Machine-learning estimates, not calculations

* wurtzite gallium mononitride (P6$_{3}$mc, hexagonal), Hf$_\text{Ga}$-C$_\text{N}$ associate: surrogate hybrid DFT (HSE06) (remark: shallow levels aren't counted) (+/0) thermodynamic transition level above the valence band edge 0.32 eV
* 4H-carborundum, O$_\text{C}$-Na$_\text{C}$ associate: surrogate hybrid DFT (HSE06) (remark: shallow levels aren't counted) (3+/2+) thermodynamic transition level above the valence band edge 0.34 eV
* monoclinic zirconium(IV) oxide (P2$_{1}$/c, monoclinic), W$_\text{Zr}$-Ge$_\text{Zr}$ associate: ML-estimated hybrid DFT (HSE06) (remark: shallow levels aren't counted) (2-/3-) thermodynamic transition level above the valence band edge 5.12 eV
* ceria (ceric oxide) (Fm$\bar{3}$m, cubic), Se$_\text{O}$-Mg$_\text{Ce}$ associate: estimated hybrid DFT (HSE06) (remark: shallow levels aren't counted) (2+/0) thermodynamic transition level above the valence band edge 1.59 eV
* HfZrO$_{4}$ (hafnium zirconate) (Pc, monoclinic), F$_\text{i}$-Y$_\text{Hf}$ associate, ordered alloy structure: ML-predicted hybrid DFT (HSE06) (remark: shallow levels aren't counted) (+/0) thermodynamic transition level above the valence band edge 0.69 eV
* wurtzite aluminium nitride, Ta$_\text{Al}$-Ta$_\text{Al}$ associate: ML-predicted hybrid DFT (HSE06) (remark: shallow levels aren't counted) (-/2-) thermodynamic transition level above the valence band edge 5.41 eV
* zinc-blende ZnSe (F-43m), interstitial N next to interstitial O: estimated hybrid DFT (HSE06) (remark: shallow levels aren't counted) (+/0) thermodynamic transition level above the valence band edge 0.82 eV
* HfSiO4 (I41/amd), Cu on Si's site next to S on O's site: ML-hybrid DFT (HSE06) (remark: shallow levels aren't counted) acceptor ionization energy (0/-) 2.77 eV
* C (carbon) (Fd$\bar{3}$m, cubic), F$_\text{i}$-Te$_\text{C}$ associate: ML-hybrid DFT (HSE06) (remark: shallow levels aren't counted) (+/0) thermodynamic transition level above the valence band edge 3.88 eV
* monoclinic HfO2 (P21/c), B on Hf's site next to Br on O's site: ML-predicted hybrid DFT (HSE06) (remark: shallow levels aren't counted) (4+/2+) thermodynamic transition level above the valence band edge 0.65 eV
* bixbyite diindium trioxide (Ia$\bar{3}$, cubic), H$_\text{i}$-Se$_\text{O}$ associate: surrogate hybrid DFT (HSE06) (remark: shallow levels aren't counted) (5+/3+) thermodynamic transition level above the valence band edge 0.41 eV
* zinc-blende gallium monoarsenide, Nb$_\text{Ga}$-Cd$_\text{Ga}$ associate: ML-estimated hybrid DFT (HSE06) (remark: shallow levels aren't counted) acceptor ionization energy (0/-) 1.01 eV
* β-Ga2O3 (C2/m), La on Ga's site next to Ti on Ga's site: estimated hybrid DFT (HSE06) (remark: shallow levels aren't counted) (+/0) thermodynamic transition level above the valence band edge 3.67 eV
* β-trisilicon tetranitride (P6$_{3}$/m, hexagonal), P$_\text{Si}$-Cd$_\text{Si}$ associate: estimated hybrid DFT (HSE06) (remark: shallow levels aren't counted) (-/3-) thermodynamic transition level above the valence band edge 4.96 eV
* alpha-quartz SiO2 (P3221), As on O's site next to a vacancy of Si: ML-estimated hybrid DFT (HSE06) (remark: shallow levels aren't counted) (2+/+) thermodynamic transition level above the valence band edge 1.72 eV
* diamond cubic elemental silicon, Zn$_\text{Si}$-Ag$_\text{Si}$ associate: estimated hybrid DFT (HSE06) (remark: shallow levels aren't counted) acceptor ionization energy (0/-) 0.42 eV
* sinoite (disilicon dinitride oxide), C$_\text{i}$-P$_\text{Si}$ associate: surrogate hybrid DFT (HSE06) (remark: shallow levels aren't counted) acceptor ionization energy (0/-) 3.32 eV
* zinc-blende SiGe (F$\bar{4}$3m, cubic), O$_\text{Si}$-C$_\text{Ge}$ associate, ordered alloy structure: ML-estimated hybrid DFT (HSE06) (remark: shallow levels aren't counted) (-/2-) thermodynamic transition level above the valence band edge 1.09 eV
* B1 magnesium monoxide, S$_\text{O}$-N$_\text{O}$ associate: ML-predicted hybrid DFT (HSE06) (remark: shallow levels aren't counted) acceptor ionization energy (0/-) 2.74 eV
* zinc-blende ZnS (F$\bar{4}$3m, cubic), K$_\text{i}$-Al$_\text{Zn}$ associate: ML-predicted hybrid DFT (HSE06) (remark: shallow levels aren't counted) (2+/0) thermodynamic transition level above the valence band edge 2.68 eV